ML-r2SCAN+rVV10 gives Bi2SiSe5 (R-3m) a formation energy of -0.27 eV/atom.
ML-r2SCAN+rVV10 with HSE06 band edges predicts that a V_In center in ordered In0.4Ga0.6Sb0.4As0.6 (Cmce) (at the allowed chemical potentials that minimize its formation energy) (remark: further charges may be stable) has a formation energy with Fermi level in mid gap of 2.02 eV.
ML-r2SCAN with HSE06's shift gives amorphous Hf-Si-Mg-O (cation ratio Hf:Si:Mg = 52:38:10) (remark: a learned potential made the glass; this method failed a lab check) an estimated Tauc gap of 5.90 eV.
an ML model of the study of a defect (r2SCAN+rVV10, against HSE06's band edges) predicts that interstitial Ag in CsGe3As3 (Pnma) (remark: further charges may be stable) has a defect's formation energy in mid-gap, under the growth that favours it of 1.11 eV.
ML-r2SCAN+rVV10 with HSE06 band edges predicts that V(110)/pseudobrookite-type Ta3N5(011) has an electron barrier of 0.18 eV.
ML-r2SCAN meta-GGA gives Mo2B on GaSb(001) an interface energy of 1.54 J/m².
ML-r2SCAN meta-GGA gives K6MgF8 (P63/mmc) an electronic permittivity by r2SCAN of 1.87.
ML-r2SCAN+rVV10 predicts that bilayer AlCoTe3 (remark: this method failed a lab check) has a work of separation of 0.307 J/m².
ML-r2SCAN+rVV10 predicts that amorphous (Hf0.52Ge0.32Ti0.16)O2 (remark: a learned potential made the glass) has a density of 6.87 g/cm³.
ML-r2SCAN meta-GGA predicts that amorphous Si56Al44 oxynitride with 34% N (remark: a learned potential made the glass) has a formation energy of -2.29 eV/atom.
ML-r2SCAN+rVV10 with HSE06 band edges gives R-3c Zr3O(0001) on R-3c CaCO3(10-14) (remark: this method failed a lab check) an electron barrier of 2.12 eV.
ML-HSE06 hybrid DFT predicts that Cs2Ca3Gd4VO12 (Amm2) has an electronic permittivity of 3.58.
ML-r2SCAN meta-GGA gives ordered La7Al0.5In0.5 (Fm-3m) a plasma frequency of 2.62 eV.
ML-r2SCAN+U gives ScF3 (Fd-3m) an estimated band gap of 7.24 eV.
an ML model of an optimally tuned hybrid with spin-orbit coupling gives KTe3As2Se (P32) an estimated band gap of 1.33 eV.
ML-r2SCAN meta-GGA predicts that HfTiZnC (P-3m1) has a shear modulus of 70 GPa.